Estimated by a model fitted to DFT

polar orthorhombic HfO2, Fe_i interstitial beside a Nb atom occupying a Hf site
functional: ML-estimated HSE06
remark: shallow levels aren't counted
ε(-4/-5) referenced to the valence band edge: 5.92 eV

molybdenite (MoS2) [P63/mmc], Lu on Mo's site next to a vacancy of S
functional: ML-estimated HSE06
remark: shallow levels aren't counted
transition level above valence band (-1/-2): 1.27 eV